Output of a DFT surrogate for real and hypothetical materials

a GaSb/CdSe heterostructure, strained to GaAs₀.₁₈₇₅Sb₀.₈₁₂₅ (001) was studied in ML-HSE06 + SOC (remark: this method failed a lab check), where its valence-band offset (GaSb minus CdSe) equals 1.46 eV.